compound, method, grain boundary segregation free energy [eV]
Nb in Pd at 500 K, ML-r2SCAN, -0.10
silver containing dissolved magnesium at 900 kelvin, ML-r2SCAN, -0.13
tungsten containing dissolved boron at 800 kelvin, ML-r2SCAN, -3.40
molybdenum containing dissolved tin at 600 kelvin, ML-r2SCAN, -0.92
ruthenium containing dissolved hydrogen at 600 kelvin, ML-r2SCAN, -0.50
aluminum containing dissolved lanthanum at 500 kelvin, ML-r2SCAN, -1.82
As impurity in HCP Co at T = 750 K, ML-r2SCAN, -0.49
nickel containing dissolved calcium at 450 kelvin, ML-r2SCAN, -1.64
As impurity in HCP Co at T = 600 K, ML-r2SCAN, -0.50
copper containing dissolved bromine at 500 kelvin, ML-r2SCAN, -1.15
aluminum containing dissolved chlorine at 600 kelvin, ML-r2SCAN, -1.41
aluminum containing dissolved cadmium at 700 kelvin, ML-r2SCAN, -0.37